We used a machine-learned model to estimate what the named method would give for every value below; these are not calculations or measurements. Some random noise has been added.

As for Pd on Si's site next to interstitial Nb in zinc-blende SiGe (F-43m, an ordered alloy), the E_bind (positive = bound) for neutral pair from neutral constituents with ML-predicted HSE comes out at about 1.9 eV.
Going by ML-predicted HSE, the total binding energy for the PBiV cluster in germanium (remark: all defects neutral) should be about 3.2 eV.
The binding energy (positive if they attract) (between neutral defects) obtained with ML-predicted HSE for interstitial Li next to interstitial Na in zinc-blende SiGe (F-43m, an ordered alloy) is 0.86 eV.
The short answer is that the ML-predicted HSE association energy (positive = bound) for neutral defects for the Ba–Mg complex (BaGe–MgGe) in zinc-blende SiGe (ordered arrangement of the alloy atoms) is about 2.31 eV.
Turning to the defect in silicon made by adding one carbon atom in an interstitial position to a dopant-vacancy complex of composition N4V, the ML-predicted HSE trap binding energy (last interstitial only, all species neutral, positive if trapped) amounts to 1.9 eV.
Estimated binding energy (positive if they attract) (between neutral defects) for Pt on Si's site next to Sb on Ge's site in zinc-blende SiGe (F-43m, an ordered alloy) (ML-predicted HSE): 1.33 eV.
The total neutral-cluster binding energy for a monovacancy with one Sb and three Se substituted in its first shell in diamond-cubic germanium (Fd-3m, cubic), according to ML-predicted HSE, is 8.0 eV.
